Estimated by a model fitted to DFT

Compound, Symmetry, Case, Theory, Remark, Transition level for +1/0 relative to the VBM [eV]
monoclinic HfO2, P21/c, N_i defect adjacent to a single Y atom replacing Hf, surrogate HSE06, shallow levels aren't counted, 2.21